About these data: all values are estimated by a machine-learned model of the named method and are neither calculated nor measured. Some random noise has been added.

Modelling As at a site normally held by Si at the buried interface of Nb3Ga-covered Si(111) (remark: an idealized interface) with surrogate r2SCAN, one finds that the segregation energy per dopant atom is about -0.4 eV.
For TiN(001) on rhombohedral perovskite-type LaAlO3(11-20) with 6.2e14 atoms/cm² of B where the two meet (remark: this method failed a lab check: a work of adhesion's change between two substrates), the surrogate r2SCAN+rVV10 work of separation after relaxation is 1.6 J/m2.
As for substitutional B on the Si site at the interface between Hf3Si2 (U3Si2 type) and Si(001) (remark: an idealized interface), the segregation energy per dopant atom with surrogate r2SCAN comes out at -1.4 eV.
This section concerns Rh(111) on baddeleyite-type ZrO2(-111) with 5.3 atoms of Al per square nanometre between them (remark: this method failed a lab check: a work of adhesion's change between two substrates), whose relaxed work of adhesion in surrogate r2SCAN+rVV10 is about 1.47 J/m2.
Checked the surrogate HSE06 defect-pair binding energy for the Co_i defect adjacent to H at a site normally held by Ge in Ge (remark: all defects neutral) and got 2.4 eV.
Method: surrogate r2SCAN; property: segregation energy per atom (most stable interface position minus a position inside the semiconductor); structure: the Sn_Si substitutional defect at the interface of Si(110) with an overlayer of Ni3Ge (Cu3Au type) (remark: an idealized interface); value: -0.4 eV.
In the surrogate r2SCAN description of a substitutional P atom at an interface site in the Ru2Si (Co2Si type)/Ge(110) stack (remark: an idealized interface), the segregation energy (dopant energy at the best interface site minus that inside the semiconductor) is -1.2 eV.
For the defect-pair binding energy for the first-neighbour pair formed by an extra Sc atom between lattice sites and Se substituting for Si in SiGe (remark: all defects neutral), the surrogate HSE06 value is 1.3 eV.
We consider Al at an interstitial site at the buried interface of Ca-covered Si(111) (remark: an idealized interface), for which the surrogate r2SCAN segregation energy per dopant atom is -2.85 eV.
The neutral-pair binding energy for the As-on-Ge substitution adjacent to the Zn_Ge substitutional defect in Ge, according to surrogate HSE06, is 1.78 eV.
Question: For an interstitial Cu atom at the Ge(111) face beneath a layer of Lu3Si5 (remark: an idealized interface), what is the bulk-to-interface transfer energy (dopant energy at the best interface site minus that in the semiconductor) in surrogate r2SCAN? Answer: -1.69 eV.
Question: For Al at a site normally held by W with a vacant W site as its nearest neighbour in bulk 2H-WS2, what is the binding energy (drop in energy from two distant neutral defects to one neutral pair) in surrogate HSE06? Answer: 0.1 eV.
Method: surrogate HSE06; property: neutral complex binding energy; structure: an interstitial Au atom immediately neighbouring Pd occupying one Mg site in MgO (Fm-3m); value: about 5.80 eV.
For substitutional Zn on the Ge site at the Ge(001) face beneath a layer of NiSi (remark: an idealized interface), the segregation energy (negative when the best interface site is more stable than a site inside the semiconductor) at the surrogate r2SCAN level of theory is -1.13 eV.
